A fitted model's guesses for materials that may not exist (not simulated directly).

[ML-HSE06 on a learned potential's paths] OsBe2 intermetallic (Fddd), Be diffusion via vacancies, path: the easiest: migration barrier = 0.84 eV
[ML-HSE06 on a learned potential's paths] Sr2CuCaO4 (strontium copper calcium oxide) (P4/mmm), O interstitial migration, ion charge: -2, path: the easiest: migration barrier = 1.19 eV
[ML-r²SCAN on a learned potential's paths] Ca2YNbO6 (calcium yttrium niobium oxide) (C2/m), Ca interstitial migration, ion charge: 2, path: the easiest: migration barrier = 0.62 eV
[ML-r²SCAN on a learned potential's paths] Ni3PdAl2 intermetallic (P4/mmm), Pd diffusion via vacancies, path: the easiest: migration barrier = 1.18 eV
[ML-HSE06 on a learned potential's paths] AgZrO3 (silver zirconium oxide) (P-1), Zr diffusion via vacancies, ion charge: 2, path: the easiest: migration barrier = 2.16 eV
[ML-r²SCAN on a learned potential's paths] LiSe2 (lithium selenide) (Pa-3), Li interstitial migration, path: the easiest: migration barrier = 0.17 eV
[ML-r²SCAN on a learned potential's paths] Cs3BiF6 (cesium bismuth fluoride) (P21/c), F diffusion via vacancies, ion charge: -1, path: the easiest: migration barrier = 0.17 eV
[ML-r²SCAN on a learned potential's paths] Ca2AlNbO6 (R3m), Ca migration by the vacancy mechanism, charge: 2, path: the easiest: migration barrier = 2.98 eV